Estimated by a model fitted to DFT

{"formula": "α-quartz SiO2", "sg": "P3221", "case": "Y at a site normally held by Si and Zn substituting for Si on neighbouring sites", "xc": "ML-HSE06", "binding energy of the complex formed via Y_Si(0) + Zn_Si(-1) → Y_Si–Zn_Si(-1) [eV]": 1.43}
{"formula": "θ-Al2O3", "case": "nearest-neighbor pair of Zn on the Al site and Be replacing an Al atom", "xc": "ML-HSE06", "binding energy for Be_Al(0) + Zn_Al(0) → Be_Al–Zn_Al(0) [eV]": 0.41}
{"formula": "4H-carborundum", "case": "pair made of a Be substitutional on Si and a vanadium substitutional on Si", "xc": "ML-predicted HSE06", "complex binding energy (Be(Si)′ + vanadium(Si)• → (Be(Si)–vanadium(Si))×, positive = bound) [eV]": 0.72}
{"formula": "diamond cubic Si", "sg": "Fd-3m", "case": "Ba on Si's site next to interstitial vanadium (V, which isn't a vacancy)", "xc": "ML-estimated HSE06 hybrid DFT", "remark": "shallow levels aren't counted", "transition level ε(+1/0) measured from the VBM [eV]": 0.61}
{"formula": "monoclinic HfO2", "case": "I_O substitutional defect immediately neighbouring the Li interstitial", "xc": "ML-predicted HSE06", "association energy for I_O(+3) + Li_i(+1) → I_O–Li_i(+4) [eV]": -0.26}
{"formula": "HfZrO4", "sg": "Pc", "case": "Ta_Hf-Zn_Hf pair, an ordered alloy", "xc": "surrogate HSE06", "remark": "shallow levels aren't counted", "thermodynamic +1/0 level above the valence band [eV]": 0.94}
{"formula": "hexagonal La2O3", "case": "nearest-neighbour configuration of the O monovacancy and Sn on the La sublattice", "xc": "ML-HSE06", "remark": "shallow levels aren't counted", "thermodynamic charge transition level (-2/-3) from the valence band [eV]": 4.61}
{"formula": "rutile GeO2", "case": "single Li atom replacing Ge directly beside the Al-on-Ge substitution", "xc": "ML-predicted HSE06", "pair binding energy (Al_Ge(-1) + Li_Ge(-3) → Al_Ge–Li_Ge(-4)) [eV]": -1.2}